Properties predicted by machine learning for known or invented materials (not first-principles results):

With ML-r2SCAN and PBEsol+U, we obtain for AgN3O10Rh2Sr [Im-3, cubic] a static dielectric constant of 13.3.
Calculations on Al5Zn4Ga2 [C2/m] with ML-r²SCAN yield a plasma frequency of 7.60 eV.
Calculations on CrGa2La3O9 [P-3m1, trigonal] with ML-r2SCAN+U yield a hole mass of 5.0 m_e.
With ML-r2SCAN with HSE06 band edges, we obtain for a Va_O center in Ba2F2O9Zr4 [P2/m, monoclinic] (growth conditions most conducive to defect formation) (remark: further charges may be stable) a formation energy with Fermi level in mid gap of -1.51 eV.
Calculations on the LiCrI4O12 homobilayer with ML-r2SCAN+rVV10 (remark: this method failed a lab check) yield a work of separation of 0.732 J/m².
Calculations on a Va_Cl^× center in BBaCl2InO3 [Immm, orthorhombic] (under chlorine-rich conditions) with ML-r²SCAN yield a formation energy of 3.76 eV.
With ML-r2SCAN+rVV10, we obtain for Co(0001) on MgO(110) (rock salt structure) (remark: this method failed a lab check) a work of separation of 2.00 J/m².
With ML-r2SCAN+rVV10, we obtain for ordered Hg0.75Mg0.25S [P-43m, cubic] a hole mass of 0.92 m_e.